Within ML-r2SCAN meta-GGA, CaNb5Cu3Ni (P4/mmm) is found to have a hyperbolic window width of 0.000 eV. LaSr5 (P6/mmm) was studied in ML-r2SCAN meta-GGA, where its reflectance at 450 nm equals 57.5 %. A Nb substitutional on W in Zn2WO4 (C2/c) (under the most favorable growth conditions for the defect) was studied in ML-r2SCAN with HSE06 band edges (remark: further charges may be stable), where its energy of formation for net charge -1 with the electron chemical potential at the VBM equals 1.29 eV. Within ML-r2SCAN shifted to the HSE06 gap, CsGeN3O6 (P2_1/c) is found to have an estimated optical absorption onset relative to Eg of 0.061 eV. Within ML-r2SCAN meta-GGA, Sr7H12Cl2 (Pna2_1) is found to have an electron DOS effective mass of 4.9 mₑ. Within ML-r2SCAN meta-GGA, TlYS2 (P6_3/mmc) is found to have a SOC-corrected formation energy of -1.71 eV/atom. Zr3CCu (Cmcm) was studied in ML-r2SCAN meta-GGA, where its resistivity × MFP, worst axis equals 29.0 ×10⁻¹⁶ Ω m². Within ML-r2SCAN meta-GGA, LaCd2H7 (P4_12_12) is found to have an effective LO phonon energy ħω_LO of 77.9 meV.